rhombohedral Mo3ReLa2CaO11 (R-3) | ML-HSE06 | estimated band gap Eg 1.52 eV
orthorhombic AlEr4 (001) surface (Immm) | ML-r2SCAN | work function Φ 3.17 eV
Fm-3m Co2FeAl(100) on Cmcm Sr3Sn2O7(100) | ML-r2SCAN+rVV10 with HSE06 band edges (remark: this method failed a lab check) | Schottky barrier Φn 0.17 eV
melt-quenched amorphous Ga31P31Te38 | ML-r2SCAN+rVV10 (remark: a learned potential made the glass) | density 4.77 g/cm3
La8Sn3IN2O3 (P4/nmm) | ML-r2SCAN | B0 63 GPa
monoclinic InTiHf4 (C2/m), Ti–In antisite pair, charge: 0 | ML-r2SCAN | ΔE for site exchange of a nearby atom pair 0.41 eV
melt-quenched amorphous Ge39S8Sb32Te21 | an ML model of a learned potential | density 5.37 g/cm3
Au solute in Al at 400 K | ML-r2SCAN | ΔG_seg (bulk → GB) -0.47 eV